A fitted model's guesses for materials that may not exist (not simulated directly)

When Ti<sub>2</sub>Ga<sub>5</sub>Ge (P4/nmm) is calculated with ML-r2SCAN, the R at λ = 450 nm is 57 %.

We ran ML-r2SCAN on Sc<sub>6</sub>NiRh<sub>5</sub> (Immm) and found that its R at λ = 450 nm is 29 %.

We ran ML-r²SCAN+rVV10 on Ca<sub>4</sub>Hg<sub>3</sub>Bi (I4/mmm) and found that its R at λ = 450 nm is 53 %.

When Cu<sub>3</sub>Zn<sub>3</sub>Ga (Cmmm) is calculated with ML-r2SCAN, the R at λ = 450 nm is 61 %.

We ran ML-r2SCAN on SrMgCuAg (F-43m) and found that its R at λ = 450 nm is 64 %.

We ran ML-r2SCAN on SrMgIn3 (I-4m2) and found that its R at λ = 450 nm is 61 %.

We ran ML-r2SCAN on LaRh<sub>2</sub>As<sub>2</sub> (P4/nmm) and found that its R at λ = 450 nm is 42 %.

We ran ML-r2SCAN on CaCu<sub>6</sub>Mg<sub>4</sub> (P-6m2) and found that its R at λ = 450 nm is 64 %.

We ran ML-r2SCAN on AgAuSb (F-43m) and found that its R at λ = 450 nm is 50 %.

We ran ML-r2SCAN on Ca<sub>4</sub>AlZn<sub>2</sub>Cd<sub>8</sub>Fe (P4/nmm) and found that its R at λ = 450 nm is 64 %.

When Hf4Zn2Fe14MoIr3 (Cm) is calculated with ML-r2SCAN, the R at λ = 450 nm is 55 %.

When BaLaHf<sub>6</sub>In<sub>5</sub>Au (Cm) is calculated with ML-r2SCAN, the R at λ = 450 nm is 50 %.

When YAl<sub>13</sub>VCuAu<sub>6</sub> (P-3m1) is calculated with ML-r2SCAN, the R at λ = 450 nm is 53 %.

We ran ML-r2SCAN on ScMgAuZn (F-43m) and found that its R at λ = 450 nm is 39 %.

We ran ML-r2SCAN on Rh<sub>5</sub>Al (P4/mmm) and found that its R at λ = 450 nm is 70 %.

When Ti<sub>3</sub>V (Pmmn) is calculated with ML-r2SCAN, the R at λ = 450 nm is 54 %.